Surrogate-model predictions for real and hypothetical materials (not calculations).

- Au3Sn2ZrO6F26 (space group I-4, no. 82), temperature: 300: ML-DFT (r2SCAN) mean κ_lat at 300 K with no phonon–isotope scattering (r2SCAN phonon BTE) 0.66 W/mK
- MgH2P2O6·4H2O (space group P-1), at 300 K: ML-r²SCAN+rVV10 lattice contribution to thermal conductivity in the isotopically pure limit 2.17 W/mK
- Bi2Pb2Te5 (space group P-3m1, no. 164), at 300 K: ML-r²SCAN+rVV10 lattice contribution to thermal conductivity in the isotopically pure limit 1.11 W/mK
- LuLiO2 (space group I-42d, no. 122): ML-r²SCAN+rVV10 mean κ_lat at 300 K with no phonon–isotope scattering (r2SCAN phonon BTE) 8.2 W/mK
- LiNiAlF6 (space group P321): ML-r²SCAN+rVV10 mean κ_lat at 300 K with no phonon–isotope scattering (r2SCAN phonon BTE) 6.3 W/mK
- Y3MgAl3Ge2Se8 (space group C2/m), at 300 K: ML-r²SCAN+rVV10 lattice contribution to thermal conductivity in the isotopically pure limit 2.92 W/mK
- Sn2TiC2SeO12 (space group P2/m, no. 10): ML-DFT (r2SCAN) mean κ_lat at 300 K with no phonon–isotope scattering (r2SCAN phonon BTE) 1.85 W/mK
- PbSe2Po (space group P-421m), at 300 K: ML-r²SCAN+rVV10 lattice contribution to thermal conductivity in the isotopically pure limit 0.79 W/mK
- Li6ZnO4 (space group Cmcm), at 300 K: ML-DFT (r2SCAN) lattice contribution to thermal conductivity in the isotopically pure limit 5.8 W/mK
- Mo2SeS3 (space group P-6m2, no. 187), at 300 K: ML-r²SCAN+rVV10 lattice contribution to thermal conductivity in the isotopically pure limit 74 W/mK
- BiO5C (space group P212121, no. 19): ML-DFT (r2SCAN) mean κ_lat at 300 K with no phonon–isotope scattering (r2SCAN phonon BTE) 1.46 W/mK
- In6Sr2BaO12 (space group P-6, no. 174), at 300 K: ML-DFT (r2SCAN) lattice contribution to thermal conductivity in the isotopically pure limit 4.8 W/mK
- Zn7Ti7EuF44 (space group P21/c, no. 14): ML-r²SCAN+rVV10 mean κ_lat at 300 K with no phonon–isotope scattering (r2SCAN phonon BTE) 1.46 W/mK
- MgCa2As2 (space group Cmc21, no. 36), at 300 K: ML-r²SCAN+rVV10 lattice contribution to thermal conductivity in the isotopically pure limit 3.20 W/mK
- SnCd2SiP4 (space group I-4, no. 82): ML-DFT (r2SCAN) mean κ_lat at 300 K with no phonon–isotope scattering (r2SCAN phonon BTE) 12.8 W/mK
- ZnSiP2 (space group I-42d, no. 122), at 300 K: ML-DFT (r2SCAN) lattice contribution to thermal conductivity in the isotopically pure limit 30.1 W/mK